ML-r2SCAN+rVV10 gives P63/mmc Ti3Al(10-10) on P63/mmc Hf2S(0001) (remark: this method failed a lab check) a work of separation W_sep of 3.99 J m-2.
ML-r2SCAN+rVV10 predicts that Pnna BiNbO4(010) on Cm ScAl3N4(010) [wurtzite (11-20)] (remark: this method failed a lab check) has a work of separation W_sep of 1.45 J m-2.